# Estimates from a network trained on simulations for known or invented materials

ML-r²SCAN with HSE06 band edges run on manganese zinc oxide (MnZnO2) (space group P3m1, trigonal), point defect V(O), at the defect's most favorable μ limit (remark: further charges may be stable) finished: defect formation energy at mid-gap = 0.77 eV
ML-r²SCAN with HSE06 band edges run on CaFe2O4-type BaLa2O4, point defect Li(i), at the defect's most favorable μ limit (remark: further charges may be stable) finished: defect formation energy at mid-gap = -0.44 eV
ML-r²SCAN with HSE06 band edges run on ZnSiO3 (space group Pnma), Pt on O's site, in the growth that favours it most (remark: further charges may be stable) finished: defect formation energy at mid-gap = 5.10 eV
ML-r²SCAN with HSE06 band edges run on Ba2O4Si (space group Pnma, orthorhombic), point defect H(i), at the defect's most favorable μ limit (remark: further charges may be stable) finished: defect formation energy at mid-gap = 1.26 eV
ML-r²SCAN+rVV10 with HSE06 band edges run on Ra2GaGeN (space group P21/m), Ge on N's site, in the growth that favours it most (remark: further charges may be stable) finished: defect formation energy at mid-gap = 2.18 eV
an ML model of the study of a defect (r²SCAN, against HSE06's band edges) run on cadmium phosphide (CdP2) (space group P43212, tetragonal), point defect F(i) (remark: further charges may be stable) finished: ΔH_f of the defect at E_F = E_VBM + E_g/2 in its most favorable growth limit = 0.96 eV
ML-r²SCAN with HSE06 band edges run on lutetium bismuth oxide (LuBi3O6) (space group R-3, rhombohedral), point defect Pb(Bi), at the defect's most favorable μ limit (remark: further charges may be stable) finished: defect formation energy at mid-gap = -0.13 eV
an ML model of the study of a defect (r²SCAN+rVV10, against HSE06's band edges) run on Ag2SeSnTe2 (space group Cmc21, orthorhombic), point defect H(i) (remark: further charges may be stable) finished: ΔH_f of the defect at E_F = E_VBM + E_g/2 in its most favorable growth limit = 1.33 eV
ML-r²SCAN+rVV10 with HSE06 band edges run on ordered Hg0.5Zn0.5Se (space group Pna21, orthorhombic), point defect Na(Hg), at the defect's most favorable μ limit (remark: further charges may be stable) finished: defect formation energy at mid-gap = 0.49 eV
an ML model of the study of a defect (r²SCAN, against HSE06's band edges) run on As4Cu4S3SeSi4 (space group Cm, monoclinic), point defect Ag(i) (remark: further charges may be stable) finished: ΔH_f of the defect at E_F = E_VBM + E_g/2 in its most favorable growth limit = 1.87 eV
ML-r²SCAN with HSE06 band edges run on In7O32PdSV7 (space group P1, triclinic), point defect v(O), at the defect's most favorable μ limit (remark: further charges may be stable) finished: defect formation energy at mid-gap = 2.06 eV
ML-r²SCAN with HSE06 band edges run on CaFSbZn (space group P4/nmm, tetragonal), point defect Sn(Sb), at the defect's most favorable μ limit (remark: further charges may be stable) finished: defect formation energy at mid-gap = 0.52 eV
ML-r²SCAN with HSE06 band edges run on BaO5Sb2Zn (space group I-4c2, tetragonal), point defect W(O), at the defect's most favorable μ limit (remark: further charges may be stable) finished: defect formation energy at mid-gap = 5.73 eV
ML-r²SCAN+rVV10 with HSE06 band edges run on As4Si2Sr3 (space group C2/c, monoclinic), point defect O(As), at the defect's most favorable μ limit (remark: further charges may be stable) finished: defect formation energy at mid-gap = 1.53 eV
an ML model of the study of a defect (r²SCAN, against HSE06's band edges) run on Au2AlN3 (space group Cmc21), N vacancy (remark: further charges may be stable) finished: ΔH_f of the defect at E_F = E_VBM + E_g/2 in its most favorable growth limit = 2.11 eV
ML-r²SCAN with HSE06 band edges run on HgP2 (space group P43212), H on P's site, in the growth that favours it most (remark: further charges may be stable) finished: defect formation energy at mid-gap = 1.33 eV
ML-r²SCAN with HSE06 band edges run on Ba3Al4O9 (space group P-1), K on Ba's site, in the growth that favours it most (remark: further charges may be stable) finished: defect formation energy at mid-gap = 0.21 eV
ML-r²SCAN with HSE06 band edges run on CaSiN2 (space group Pbca), C on N's site, in the growth that favours it most (remark: further charges may be stable) finished: defect formation energy at mid-gap = 1.30 eV
ML-r²SCAN with HSE06 band edges run on Mg2Nb2O7 (space group P-1), Mg on Nb's site, in the growth that favours it most (remark: further charges may be stable) finished: defect formation energy at mid-gap = 3.22 eV
an ML model of the study of a defect (r²SCAN, against HSE06's band edges) run on palladium silicide (PdSi64) (space group P-43m, cubic), point defect H(i) (remark: further charges may be stable) finished: ΔH_f of the defect at E_F = E_VBM + E_g/2 in its most favorable growth limit = 1.47 eV
ML-r²SCAN with HSE06 band edges run on yttrium phosphide (YP5) (space group P21/m, monoclinic), point defect Ge(P), at the defect's most favorable μ limit (remark: further charges may be stable) finished: defect formation energy at mid-gap = 1.07 eV
ML-r²SCAN+rVV10 with HSE06 band edges run on LiMg3P8Si3V (space group P-4, tetragonal), point defect P(V), at the defect's most favorable μ limit (remark: further charges may be stable) finished: defect formation energy at mid-gap = 1.35 eV
an ML model of the study of a defect (r²SCAN+rVV10, against HSE06's band edges) run on sodium yttrium bromide (Na3YBr6) (space group P21/c, monoclinic), point defect Li(i) (remark: further charges may be stable) finished: ΔH_f of the defect at E_F = E_VBM + E_g/2 in its most favorable growth limit = -0.75 eV
an ML model of the study of a defect (r²SCAN, against HSE06's band edges) run on magnesium lanthanum tin nitride (MgLa2SnN4) (space group I-42m, tetragonal), point defect H(i) (remark: further charges may be stable) finished: ΔH_f of the defect at E_F = E_VBM + E_g/2 in its most favorable growth limit = 0.33 eV
ML-r²SCAN with HSE06 band edges run on H9C6N3ClO2 (space group P212121), O vacancy, in the growth that favours it most (remark: further charges may be stable) finished: defect formation energy at mid-gap = 0.79 eV
ML-r²SCAN with HSE06 band edges run on BaSb2O6 (space group P-31m), Cl on O's site, in the growth that favours it most (remark: further charges may be stable) finished: defect formation energy at mid-gap = 0.87 eV
an ML model of the study of a defect (r²SCAN, against HSE06's band edges) run on Ga4O8Si (space group C2/m, monoclinic), point defect F(i) (remark: further charges may be stable) finished: ΔH_f of the defect at E_F = E_VBM + E_g/2 in its most favorable growth limit = 1.78 eV
an ML model of the study of a defect (r²SCAN, against HSE06's band edges) run on o-N4Zr3, point defect Cu(i) (remark: further charges may be stable) finished: ΔH_f of the defect at E_F = E_VBM + E_g/2 in its most favorable growth limit = 2.43 eV
ML-r²SCAN+rVV10 with HSE06 band edges run on aluminum indium gallium antimonide (AlInGa4Sb6) (space group I-4m2, tetragonal), point defect Sb(Al), at the defect's most favorable μ limit (remark: further charges may be stable) finished: defect formation energy at mid-gap = 1.44 eV
ML-r²SCAN with HSE06 band edges run on lutetium oxide (Lu2O3) (space group C2/m, monoclinic), point defect V(O), at the defect's most favorable μ limit (remark: further charges may be stable) finished: defect formation energy at mid-gap = -1.45 eV
an ML model of the study of a defect (r²SCAN, against HSE06's band edges) run on ordered Mg0.5Zn0.5S (space group P-4m2, tetragonal), point defect Nb(S) (remark: further charges may be stable) finished: ΔH_f of the defect at E_F = E_VBM + E_g/2 in its most favorable growth limit = 3.98 eV
ML-r²SCAN+rVV10 with HSE06 band edges run on copper yttrium tin selenide (CuYSnSe4) (space group I-4, tetragonal), point defect Y(Sn), at the defect's most favorable μ limit (remark: further charges may be stable) finished: defect formation energy at mid-gap = 1.49 eV